Estimates, from a fitted model

Columns: ML-estimated highest optical mode frequency [cm⁻¹]; ML-estimated thermal conductivity [W/m·K]
K₂AgF₆ = 524 1.43
Hg₃BN₃ = 1488 3.21
tetragonal Tl₂PbCl₄ (P4/mmm, tetragonal) = 169 0.395
Rb₃AgSbCl₇ = 288 0.362
InSbTeSe₂ = 206 0.56
Mg₂As₁.₇₁P₀.₂₉O₇ = 1095 3.94
CdPr2ZnS5 = 365 1.06
Rb₀.₁₁H₀.₁₅Ca₀.₈₅Mn₀.₁₅O₂.₀₅ = 1286 2.25
Cu₃O = 529 2.63
Hf₂SiSn = 383 21.1
InH₁.₉₁S₀.₀₁ = 1921 4.55
YCdO₃ = 616 5.8
KBa₂Cr₂F₁₁ = 588 1.38
Zn₂Sc₃Sb₃O₁₄ = 810 3.66
Ag₃Zn(SbO₂)₅ = 680 0.93
TaSiAs₀.₃₈Se₀.₆₂ = 433 11.0